Surrogate-model predictions

1. P6/mmm BaAg5(0001) on Pm-3m Ni3Ge(111): surrogate r2SCAN+rVV10 work of separation 2.37 J/m^2
2. SnTe(110) covered by SrTiO<sub>3</sub>(110): surrogate r2SCAN+rVV10 work of separation 0.44 J/m^2
3. RbAlF<sub>4</sub>(111) covered by NiAl(110): surrogate r2SCAN+rVV10 (remark: this method failed a lab check: work of separation) work of separation 0.41 J/m^2
4. Hf<sub>3</sub>Al<sub>3</sub>C<sub>5</sub>(0001) covered by CuAl<sub>2</sub>(110): surrogate r2SCAN+rVV10 work of separation 2.44 J/m^2
5. ZrS<sub>2</sub>(0001) covered by Sb<sub>2</sub>Te(0001): surrogate r2SCAN+rVV10 (remark: this method failed a lab check: work of separation) work of separation 0.3 J/m^2
6. YNi<sub>2</sub>(110) covered by Mo<sub>3</sub>Si(110): surrogate r2SCAN+rVV10 work of separation 5.2 J/m^2
7. CaPdF<sub>6</sub>(01-12) covered by Ta<sub>2</sub>O<sub>5</sub>(100): surrogate r2SCAN+rVV10 work of separation 1.03 J/m^2
8. NbGa<sub>3</sub>(112) covered by Cu(111): surrogate r2SCAN+rVV10 work of separation 2.94 J/m^2
9. VN(100) covered by Li(110): surrogate r2SCAN+rVV10 work of separation 1.86 J/m^2
10. P63/mmc Ho(0001) on Pm-3m ZrIr3(111): surrogate r2SCAN+rVV10 work of separation 4.08 J/m^2
11. La<sub>2</sub>TiO<sub>5</sub>(001) covered by Pt<sub>2</sub>Si(112): surrogate r2SCAN+rVV10 (remark: this method failed a lab check: work of separation) work of separation 1.18 J/m^2
12. BaAg<sub>2</sub>(011) covered by Mo<sub>2</sub>C(010): surrogate r2SCAN+rVV10 work of separation 1.95 J/m^2